{"formula": "monoclinic BaGa₂As₂", "sg": "P2/m", "xc": "ML-r2SCAN shifted to the HSE06 gap", "efficiency of an ideal solar cell 0.5 μm thick by direct absorption [%]": 19}
{"formula": "triclinic GaVOSe₃", "sg": "P1", "xc": "ML-r2SCAN shifted to the HSE06 gap", "efficiency of an ideal solar cell 0.5 μm thick by direct absorption [%]": 23}
{"formula": "monoclinic PdHfO₃", "sg": "C2/m", "xc": "ML-r2SCAN+rVV10 shifted to the HSE06 gap", "efficiency of an ideal solar cell 0.5 μm thick by direct absorption [%]": 4}
{"formula": "orthorhombic FrCu₂Cl₃", "sg": "Cmcm", "xc": "ML-r2SCAN+rVV10 shifted to the HSE06 gap", "efficiency of an ideal solar cell 0.5 μm thick by direct absorption [%]": 1}
{"formula": "trigonal PbZrCl₆", "sg": "P3̄1c", "xc": "ML-r2SCAN+rVV10 shifted to the HSE06 gap", "efficiency of an ideal solar cell 0.5 μm thick by direct absorption [%]": 0}
{"formula": "orthorhombic Li₂CePuAg₂Te₂S₄", "sg": "Cmcm", "xc": "ML-r2SCAN+rVV10 shifted to the HSE06 gap", "efficiency of an ideal solar cell 0.5 μm thick by direct absorption [%]": 19}
{"formula": "orthorhombic BaAg₂TiS₄", "sg": "I222", "xc": "ML-r2SCAN shifted to the HSE06 gap", "efficiency of an ideal solar cell 0.5 μm thick by direct absorption [%]": 24}
{"formula": "mullite-type Bi₂Al₂Ga₂O₉", "xc": "ML-r2SCAN+U shifted to the HSE06 gap", "efficiency of an ideal solar cell 0.5 μm thick by direct absorption [%]": 0}
{"formula": "triclinic Tl₂CrAs₂S₆", "sg": "P1̄", "xc": "ML-r2SCAN shifted to the HSE06 gap", "efficiency of an ideal solar cell 0.5 μm thick by direct absorption [%]": 20}
{"formula": "C4H10SeS2Br4", "sg": "P1", "xc": "ML-r2SCAN+rVV10 shifted to the HSE06 gap", "efficiency of an ideal solar cell 0.5 μm thick by direct absorption [%]": 6}
{"formula": "monoclinic LiAlAs₂O₇", "sg": "C2", "xc": "ML-r2SCAN shifted to the HSE06 gap", "efficiency of an ideal solar cell 0.5 μm thick by direct absorption [%]": 0}
{"formula": "tetragonal Ba₂NiH₅", "sg": "I4mm", "xc": "ML-r2SCAN shifted to the HSE06 gap", "efficiency of an ideal solar cell 0.5 μm thick by direct absorption [%]": 25}
{"formula": "triclinic F₂₄H₂₈N₂", "sg": "P1̄", "xc": "ML-r2SCAN+rVV10 shifted to the HSE06 gap", "efficiency of an ideal solar cell 0.5 μm thick by direct absorption [%]": 0}
{"formula": "triclinic C₁₃H₁₃IrO₆", "sg": "P1̄", "xc": "ML-r2SCAN+rVV10 shifted to the HSE06 gap", "efficiency of an ideal solar cell 0.5 μm thick by direct absorption [%]": 1}
{"formula": "monoclinic CsY(SeO₃)Cl₂", "sg": "P2₁/c", "xc": "ML-r2SCAN shifted to the HSE06 gap", "efficiency of an ideal solar cell 0.5 μm thick by direct absorption [%]": 0}
{"formula": "Sr2SnCO6", "sg": "P-1", "xc": "ML-r2SCAN shifted to the HSE06 gap", "efficiency of an ideal solar cell 0.5 μm thick by direct absorption [%]": 0}
{"formula": "Pb2MgBr6", "sg": "P-31m", "xc": "ML-r2SCAN+rVV10 shifted to the HSE06 gap", "efficiency of an ideal solar cell 0.5 μm thick by direct absorption [%]": 0}
{"formula": "tetragonal ordered Rb₀.₅Na₁.₅O", "sg": "P4̄m2", "xc": "ML-r2SCAN shifted to the HSE06 gap", "efficiency of an ideal solar cell 0.5 μm thick by direct absorption [%]": 1}
{"formula": "CeCl2F", "sg": "P63/mmc", "xc": "ML-r2SCAN+rVV10 shifted to the HSE06 gap", "efficiency of an ideal solar cell 0.5 μm thick by direct absorption [%]": 0}
{"formula": "triclinic C₁₂Rb₁₆Cd₅F₂N₂₈O₂", "sg": "P1̄", "xc": "ML-r2SCAN+rVV10 shifted to the HSE06 gap", "efficiency of an ideal solar cell 0.5 μm thick by direct absorption [%]": 0}
{"formula": "monoclinic Mg₃SbP", "sg": "P2₁/m", "xc": "ML-r2SCAN shifted to the HSE06 gap + spin-orbit coupling", "efficiency of an ideal solar cell 0.5 μm thick by direct absorption [%]": 17}
{"formula": "orthorhombic Y₁₂SnGe₄S₂₈", "sg": "Pna2₁", "xc": "ML-r2SCAN shifted to the HSE06 gap", "efficiency of an ideal solar cell 0.5 μm thick by direct absorption [%]": 8}
{"formula": "rhombohedral Ag₂NbNiS₄", "sg": "R3", "xc": "ML-r2SCAN shifted to the HSE06 gap", "efficiency of an ideal solar cell 0.5 μm thick by direct absorption [%]": 25}
{"formula": "Pr4ErIn3Se3O9", "sg": "R-3c", "xc": "ML-r2SCAN shifted to the HSE06 gap", "efficiency of an ideal solar cell 0.5 μm thick by direct absorption [%]": 9}